the RhSn/Si(111) metal-semiconductor junction, with Al segregated at the interface was studied in ML-r2SCAN, where its interfacial energy equals 0.07 J/m^2. hexagonal WRhZn (P6/mmm) was studied in ML-r2SCAN, where its bulk modulus equals 241 GPa. Within ML-r2SCAN, the monoclinic Sr₂Pt₂Au (100) surface (C2/c) is found to have a work function of 2.88 eV. Within ML-HSE06 + spin-orbit coupling, an AlₓGa₁₋ₓAs (x = 0.125)/In₀.₄₃₇₅Al₀.₃₁₂₅Ga₀.₂₅As heterostructure, strained to AlAs (001) (remark: this method failed a lab check) is found to have a conduction-band edge of the second layer above that of the first layer of -0.13 eV.